Estimated by a model fitted to DFT

formula	space group	case	theory	remark	transition level above valence band (+7/+5) [eV]
bixbyite In2O3	Ia-3	Si on O's site next to Zr on In's site	ML-HSE06 hybrid DFT	shallow levels aren't counted	1.04